Machine-learning estimates, not calculations

{"formula": "Pm-3m HfRu(100) on Pa-3 CuS2(110)", "xc": "ML-predicted r2SCAN+rVV10", "work of separation [J/m²]": 5.12}
{"formula": "P63/mmc Ti2AlC(0001) on P6/mmm FeSn(10-10)", "xc": "ML-predicted r2SCAN+rVV10", "work of separation [J/m²]": 3.34}
{"formula": "B13C2 (01-15) grown on praseodymium oxyiodide (001)", "xc": "ML-predicted r2SCAN+rVV10", "remark": "this method failed a lab check: work of separation", "work of separation [J/m²]": 0.37}
{"formula": "R-3m LiPb(11-20) on Fd-3m YRh2(110)", "xc": "ML-predicted r2SCAN+rVV10", "work of separation [J/m²]": 2.21}
{"formula": "thallium (0001) grown on copper aluminum ditelluride (001)", "xc": "ML-predicted r2SCAN+rVV10", "remark": "this method failed a lab check: work of separation", "work of separation [J/m²]": 0.41}
{"formula": "P4/mmm TiAl(110) on Ama2 Sr2GeSe4(010)", "xc": "ML-predicted r2SCAN+rVV10", "remark": "this method failed a lab check: work of separation", "work of separation [J/m²]": 1.09}
{"formula": "RuAl(110) on SiC(11−20) (4H structure)", "xc": "ML-predicted r2SCAN+rVV10", "remark": "this method failed its lab check", "work of separation [J/m²]": 3.56}
{"formula": "osmium dioxide (101)–ruthenium aluminide (110) interface", "xc": "ML-predicted r2SCAN+rVV10", "remark": "this method has passed no lab check, and failed one on pairs that react", "work of separation [J/m²]": 3.21}